Estimates, from a fitted model

# ML-estimated electron effective mass m_e* [m₀]; ML-estimated static relative permittivity; ML-estimated shear modulus [GPa]; ML-estimated maximum zone-centre phonon frequency [cm⁻¹]
Be3 Ga1 In1 O6: 0.44, 9.0, 84, 920
Sn0.04Pb0.96Se: 0.048, 279, 26.3, 44
Cd1 Rh2 Se4: 0.22, 14.3, 27.7, 260
Eu1 Mn1 Mo2 O8: 9, 10.1, 29.3, 920
P2 Pr1: 0.46, 20.9, 43.5, 390
S0.93Sn0.07: 0.68, 7.6, 7.3, 530